Surrogate-model predictions

Within estimated r2SCAN+rVV10, the cubic ScPt3(100)/cubic CaS(100) interface (remark: this method failed a lab check: work of separation) is found to have a work of separation of 1.64 J/m².
the tetragonal ZnGeAs2(110)/hexagonal BN(0001) interface was studied in estimated r2SCAN+rVV10, where its work of separation equals 0.27 J/m².
Within estimated r2SCAN+rVV10, the hexagonal NiSb(10-10)/tetragonal PdS(101) interface (remark: this method failed a lab check: work of separation) is found to have a work of separation of 1.39 J/m².
Within estimated r2SCAN+rVV10, F-43m GaAs(110) on F-43m ZnS(110) is found to have a work of separation of 1.4 J/m².
the cubic Cu(100)/monoclinic Nb6C5(11-1) interface was studied in estimated r2SCAN+rVV10, where its work of separation equals 3.16 J/m².
the hexagonal NbN(10-10)/trigonal PdTe2(0001) interface was studied in estimated r2SCAN+rVV10, where its work of separation equals 0.48 J/m².
Within estimated r2SCAN+rVV10, the hexagonal Nb2GaC(0001)/hexagonal TaB2(0001) interface is found to have a work of separation of 6.8 J/m².
the tetragonal FePt(100)/cubic Mo(110) interface was studied in estimated r2SCAN+rVV10, where its work of separation equals 4.77 J/m².
Ag(111) deposited on SiC(10−10) (4H structure) was studied in estimated r2SCAN+rVV10 (remark: this method failed its lab check), where its work of separation equals 2.09 J/m².
Within estimated r2SCAN+rVV10, R-3m Sr2NI(10-14) on Fm-3m HfO2(110) is found to have a work of separation of 1.26 J/m².
Within estimated r2SCAN+rVV10, the cubic Na(100)/hexagonal Ni3N(10-11) interface is found to have a work of separation of 1.65 J/m².
Within estimated r2SCAN+rVV10, Im-3m Ir3Ge7(100) on P4/nmm SnO(001) (remark: this method failed a lab check: work of separation) is found to have a work of separation of 0.64 J/m².
Within estimated r2SCAN+rVV10, the cubic Co2MnGe(110)/hexagonal Pd2Si(10-10) interface is found to have a work of separation of 3.32 J/m².
Within estimated r2SCAN+rVV10, the cubic GaAs(100)/cubic MgSe(100) interface is found to have a work of separation of 0.84 J/m².
Within estimated r2SCAN+rVV10, the cubic Al(111)/monoclinic NbSb2(20-1) interface is found to have a work of separation of 1.36 J/m².
the cubic SiC2N4(110)/cubic Ag2O(110) interface was studied in estimated r2SCAN+rVV10, where its work of separation equals 0.48 J/m².